Machine-learning estimates, not calculations

| formula | symmetry | case | method | result |
|---|---|---|---|---|
| TaC | Fm-3m | calcium migration by the vacancy mechanism, rock-salt, on C's site, paired with a vacancy of C | ML-predicted r2SCAN | diffusion barrier 3.84 eV |
| WSe2 | P63/mmc | mobile interstitial Mo carrying total charge +1, bulk 2H | surrogate HSE06 | migration barrier 1.37 eV |